{"formula": "Mg2Cu3Si", "sg": "R-3m", "xc": "ML-r2SCAN meta-GGA", "unscreened plasma energy of free electrons [eV]": 6.08}